## LaBiIr4Al4 (space group #63)
ML-r2SCAN meta-GGA results
cell volume per atom: 18.4 A^3/atom